Machine-learning estimates for materials that may not exist:

[ML-r2SCAN] FeB (Cmcm), B_Fe + Fe_B antisite pair, charge: 0: formation energy of a close antisite pair = 4.7 eV
[ML-r2SCAN+rVV10] single-layer WSe2/CoSi2(111): work of separation without relaxation = 0.4 J/m^2
[ML-r2SCAN] CaFe4P2 (P42/mnm): ωp = 2.7 eV
[ML-r2SCAN] CsYO2 (R-3m): predicted band-gap energy = 3.3 eV
[an ML model of the study of adsorption in HSE06+D4 (starting from r2SCAN's structures)] (110) Cu2O3 surface (Fdd2): OH adsorption energy (HSE06+D4) = 0.7 eV
[ML-r2SCAN+U] Co3MnO4 (I-42m): effective mass of a hole (m*h) = 4 m₀
[ML-PBE0] La2CuAlO6 (P21/c): electronic part of the relative permittivity (εel) = 5.7
[ML-r2SCAN+U+rVV10] Mg4CuO4(OAg)2 (P-3m1), (0001) surface: ionisation energy = 4.5 eV
[ML-r2SCAN] a-SiO2/a-HfO2 (Y oxide layer) (remark: a learned potential made the glass; this method failed a lab check; the HfO2 is largely crystalline): ΔVt = -0.39 V
[ML-HSE06 + spin-orbit coupling] Ge/GaAs0.375Sb0.625 on InP(001) (remark: this method failed a lab check): valence band offset ΔEv (positive if lower in GaAs0.375Sb0.625) = 0.2 eV
[an ML model of the study of adsorption in HSE06 (starting from r2SCAN+D4's structures)] MoWSe2Fe2 (P-6m2), (11-28) surface: CO adsorption energy (HSE06) = -1.9 eV
[ML-r2SCAN+rVV10] amorphous Ni68Ti29Si3 oxide (remark: a learned potential made the glass): formation energy per atom = -2.3 eV/atom
[ML-r2SCAN+rVV10 with HSE06 band edges] Cs3RbK2I6 (C2/m), Ba on Rb's site, in the growth that favours it most (remark: further charges may be stable): formation energy with the Fermi level at midgap = -0.9 eV
[ML-r2SCAN+rVV10] film of fcc Ag(111) on tetragonal NbPd3(001) (remark: this method failed a lab check): work of separation = 3.1 J/m^2
[ML-r2SCAN+rVV10 with HSE06 band edges] rhombohedral Ba2NF(10-14)/cubic BaSnO3(110) junction: valence band offset ΔEv (positive if lower in BaSnO3) = 2.5 eV
[ML-r2SCAN] Co3TeAu3O12 (C2/m): αV/3 at 300 K = 6 ×10⁻⁶ K⁻¹
[ML-r2SCAN+rVV10] two-layer TaSe4Cl (remark: this method failed a lab check): work of separation = 0.28 J/m^2
[ML-r2SCAN+rVV10] Fr6CdCl8 (R-3): predicted band-gap energy = 4.3 eV
[ML-r2SCAN+rVV10] Na3AlP2 (Ibam): rigidity modulus = 19 GPa
[ML-r2SCAN] a-Si0.76Ti0.19Y0.05O1.975 (remark: a learned potential made the glass): formation energy per atom = -3.0 eV/atom
[ML-r2SCAN] Ti5N8 (C2/m), neutral point defect v_Ti, Ti-rich limit: E_f = 7.3 eV
[ML-r2SCAN] SrRh2Ga2 (C2/m): ΔHf = -0.7 eV/atom
[ML-HSE06] BrOF3 (P2_12_12_1): predicted band-gap energy = 5.0 eV
[ML-r2SCAN] Ba6SbIr2NO11 (P6_3mc): incompressibility = 99 GPa
[ML-r2SCAN with HSE06 band edges] Hf7ZrO16 (P1), Ta on Hf's site, in the growth that favours it most (remark: further charges may be stable): formation energy with the Fermi level at midgap = -0.5 eV
[ML-HSE06] NH4EuI3 (Pnma): predicted band-gap energy = 3.1 eV
[an ML model of a learned potential] a-Ti0.73Al0.27O1.865: mass density (ρ) = 4.1 g cm⁻³
[ML-PBEsol] Ti3AlC2 MAX phase: rigidity modulus = 140 GPa
[ML-r2SCAN+rVV10] single-layer ZrSe2/RuO2(110): work of separation without relaxation = 0.3 J/m^2
[ML-HSE06] K2Ca(SeO3)2 (R-3), point defect v_Se (remark: further charges may be stable): acceptor level (−/0) above Ev = 3.1 eV
[ML-r2SCAN] BaNi4P12 (Im-3): incompressibility = 123 GPa
[ML-r2SCAN+rVV10] δ-MoN-structured MoN(0001)–Ta(110) interface (remark: this method failed a lab check): work of separation = 5.5 J/m^2